# Learned estimates of DFT results (not calculations)

- PtBaF6 in R-3, (01-12) surface, from the bulk band edges: ML-r2SCAN+U valence band maximum below the vacuum level 8.17 eV
- face-centered cubic elemental rhodium, dilute Sn dopant: ML-DFT-r2SCAN E_sol relative to the pure solute element -0.70 eV
- KNbO3/BiAl0.5Ga0.5O3 on BiLuO3(001): an ML model of a dielectric-dependent hybrid with spin–orbit coupling (remark: this method failed a lab check) ΔEc (BiAl₀.₅Ga₀.₅O₃ relative to KNbO₃) 0.24 eV
- MgNSbTh in P4/nmm, no. 129: ML-HSEsol predicted energy band gap 1.06 eV
- In0.125Al0.8125Ga0.0625As/Al0.125Ga0.875P on AlP(110): ML-HSE06 with spin–orbit coupling (remark: this method failed a lab check) ΔEv (In₀.₁₂₅Al₀.₈₁₂₅Ga₀.₀₆₂₅As relative to Al₀.₁₂₅Ga₀.₈₇₅P) 0.41 eV
- tetragonal ZnSiAs₂ (101) deposited on tetragonal AlInAs₂ (001) [zincblende (100)]: ML-r2SCAN+rVV10 (remark: this method failed a lab check) work of separation 0.77 J/m²
- diamond (carbon), substitutional nitrogen dopant, growth conditions most conducive to defect formation: ML-r2SCAN with HSE06 band edges (remark: further charges may be stable) formation energy with the Fermi level at midgap 4.26 eV
- BN₂Sn₂Ti₄Y₃ in P4mm, no. 99: ML-DFT-r2SCAN shear modulus G 69 GPa
- amorphous As45Ge20Se35: an ML model of a learned potential mass per unit volume 4.42 g/cc
- Fm-3m LaS(100) on I-42d CuInSe2(101): ML-r2SCAN+rVV10 with HSE06 band edges (remark: this method failed a lab check) ΦBn -0.08 eV
- a-B₀.₂₈In₀.₂₇Sn₀.₂₅Ga₀.₂O₁.₆₂: ML-r2SCAN+rVV10 (remark: a learned potential made the glass) ΔE_form -2.00 eV per atom
- Au5Al8 in R3m, Al and Au on each other's sites, charge: 0: ML-DFT-r2SCAN swap energy ΔE_swap for two nearby atoms 0.93 eV
- amorphous Sb47Si18S21Te14: ML-r2SCAN+rVV10 (remark: a learned potential made the glass) modulus of elasticity 25.4 GPa
- InGaP₂ (110) contacted by Pd₃B: ML-DFT-r2SCAN interfacial energy per unit area (γ_int) 0.17 J/m²
- Hf2Au on GaN(0001): ML-r2SCAN with HSE06 band edges (remark: this method failed a lab check) ΦBn 0.94 eV
- InSr₂Zn₃ in Fmmm, no. 69: ML-DFT-r2SCAN predicted energy band gap 0.00 eV